Machine-learning estimates, not calculations

surrogate DFT-r2SCAN predicts that In interstitial migration in 3C-silicon carbide (q=+3) has a migration barrier of 3.3 eV.
surrogate DFT-r2SCAN gives the Ta–vacancy pair moving on the Al sublattice in θ-alumina (q=-1) a migration barrier of 2.8 eV.
ML-predicted DFT-r2SCAN gives Al migration by the interstitial mechanism in GeO2 (P42/mnm) (rutile, charge +1) a migration barrier of 1.67 eV.
ML-DFT-r2SCAN predicts that Ge interstitial migration in wurtzite zinc oxide (q=0) has a migration barrier of 0.84 eV.